Estimated by a model fitted to DFT

a film of body-centered cubic molybdenum(100) on hexagonal YCu5(10-10) was studied in ML-r2SCAN+rVV10, where its work of separation equals 3.82 J m-2.
Within ML-r2SCAN+rVV10, Pnma PdGe(101) on I-42m Cu2CdSiTe4(001) (remark: this method failed a lab check: work of separation) is found to have a work of separation of 1.01 J m-2.
a film of trigonal platinum diselenide (0001) on pyrite-type palladium diantimonide (110) was studied in ML-r2SCAN+rVV10, where its work of separation equals 0.7 J m-2.
a film of hexagonal niobium diboride (11-20) on orthorhombic iron diselenide (010) was studied in ML-r2SCAN+rVV10 (remark: this method failed a lab check: work of separation), where its work of separation equals 1.23 J m-2.
Within ML-r2SCAN+rVV10, Fm-3m Fe3Al(100) on P43212 Cu2S(101) (remark: this method failed a lab check: work of separation) is found to have a work of separation of 2.7 J m-2.
a film of cubic scandium trialuminide (100) on tetragonal BaNb4O6(100) was studied in ML-r2SCAN+rVV10, where its work of separation equals 3.11 J m-2.
a film of cubic hafnium dodecaboride (100) on orthorhombic Y3TaO7(010) was studied in ML-r2SCAN+rVV10 (remark: this method failed a lab check: work of separation), where its work of separation equals 1.67 J m-2.
Within ML-r2SCAN+rVV10, P6/mmm HfB2(0001) on P63/mmc Ti(10-11) is found to have a work of separation of 6.98 J m-2.
a film of tetragonal strontium peroxide (001) on tetragonal praseodymium oxyiodide (001) was studied in ML-r2SCAN+rVV10, where its work of separation equals 0.19 J m-2.
Within ML-r2SCAN+rVV10, a film of face-centered cubic aluminum(100) on CrB-type nickel monoboride (110) is found to have a work of separation of 3.25 J m-2.
Within ML-r2SCAN+rVV10, a film of cubic sodium bromide (110) on skutterudite iridium triarsenide (110) is found to have a work of separation of 0.69 J m-2.
a film of tetragonal titanium aluminide (110) on cubic hafnium nitride (100) was studied in ML-r2SCAN+rVV10, where its work of separation equals 2.18 J m-2.
a film of tetragonal dinickel boride (211) on cubic YMg(110) was studied in ML-r2SCAN+rVV10, where its work of separation equals 3.66 J m-2.
Within ML-r2SCAN+rVV10, Pm-3m PrHg(100) on R-3m B13C2(01-12) is found to have a work of separation of 3.96 J m-2.
Within ML-r2SCAN+rVV10, a film of cubic cobalt disilicide (111) on cubic rubidium hexachlorotellurate (111) (remark: this method failed a lab check: work of separation) is found to have a work of separation of 0.35 J m-2.
a film of cubic silicon(110) on monoclinic bismuth dioxide (100) was studied in ML-r2SCAN+rVV10, where its work of separation equals 3.77 J m-2.